Learned estimates of DFT results for materials that may not exist:

Task: estimate the ML-r2SCANh result for InGeO$_3$ (space group No. 12).
Answer: static k value 9.9

Q: What does ML-PBEsol+U give for V$_4$Gd$_3$LaO$_8$ (space group No. 148)?
A: The static k value is 20.8.

Task: estimate the ML-HSE result for Hf$_2$PdS$_6$ (space group No. 15).
Answer: static k value 17.1

Task: estimate the ML-HSEsol result for Tl$_2$SeCl$_6$ (space group No. 87).
Answer: static k value 21.1

Q: What does ML-HSE give for LiTiO$_5$As (space group No. 62)?
A: The static k value is 13.6.

Task: estimate the ML-r²SCAN result for LaScGe2O7 (space group C2).
Answer: static k value 12.6

Q: What does ML-PBE0 give for TiBiPO$_6$ (space group No. 149)?
A: The static k value is 54.4.

Task: estimate the ML-r²SCAN result for CH$_6$N$_6$O (space group No. 14).
Answer: static k value 4.28

Task: estimate the ML-r2SCAN and r2SCAN+rVV10 result for C6H15BrN3NaO3 (space group P31c).
Answer: static k value 4.09

Task: estimate the ML-r2SCANh result for ScTbGe$_2$Cl$_2$O$_6$ (space group No. 12).
Answer: static k value 9.3

Q: What does ML-r2SCAN and HSE06 give for Cr$_4$AlAgS$_8$ (space group No. 216)?
A: The static k value is 10.0.

Q: What does ML-r2SCAN+U and HSE06 give for Fe$_2$NiO$_4$ (space group No. 63)?
A: The static k value is 22.8.